Estimates from a network trained on simulations

According to ML-r²SCAN, Sc4GaS5 (scandium gallium sulfide) (R-3m) has a compression modulus of 76 GPa.